Surrogate-model predictions

{"formula": "cubic MgCu₂ (100) on top of cubic ScAs (100)", "xc": "surrogate r2SCAN+rVV10", "W_sep [J/m2]": 1.62}